Estimates from a network trained on simulations (not first-principles results)

Crystal	Space group	System	Functional	Remark	Result
amorphous Fe62Hf31Sc7 oxide	-	-	ML-r²SCAN with HSE06's shift	a learned potential made the glass; this method failed a lab check	estimated Tauc optical gap 4.1 eV
Co<sub>46</sub>Ta<sub>25</sub>Fe<sub>23</sub>Cr<sub>6</sub> metallic glass	-	-	ML-r2SCAN meta-GGA	a learned potential made the glass	mass density 11.4 g cm⁻³
monolayer GaSe on Ta2Se	-	-	ML-r²SCAN+rVV10	-	W<sub>ad</sub> (unrelaxed) 0.3 J m-2
amorphous 34.5Al<sub>2</sub>O<sub>3</sub>-59.2ZrO<sub>2</sub>-6.3Nb<sub>2</sub>O<sub>5</sub> (mol%)	-	-	ML-r²SCAN+rVV10	a learned potential made the glass	mass density 4.5 g cm⁻³
LiBHf2N4	Pc	(10-1) surface	ML-r2SCAN meta-GGA	-	surface energy 1.4 J m-2
TaRu/α-Ga<sub>2</sub>O<sub>3</sub>(0001) interface	-	-	ML-r²SCAN with HSE06 band edges	this method failed a lab check	n-type Schottky barrier 0.4 eV
monoclinic Ag<sub>2</sub>Ge<sub>4</sub>O<sub>9</sub>	C2/m	V<sub>Ag</sub><sup>0</sup> center, Ag-rich	ML-r2SCAN meta-GGA	-	formation energy E<sub>f</sub> 0.7 eV
a-Al<sub>0.82</sub>Y<sub>0.18</sub>O<sub>1.306</sub>N<sub>0.129</sub>	-	-	ML-r2SCAN meta-GGA	a learned potential made the glass	formation energy per atom (ΔE<sub>f</sub>) -3.0 eV atom⁻¹